Machine-learning estimates, not calculations

monoclinic HfO2, Te in place of one O atom paired with a Cu atom at an interstitial site by ML-HSE06 => energy released by the reaction Te_O(0) + Cu_i(+2) → Te_O–Cu_i(+2) 0.6 eV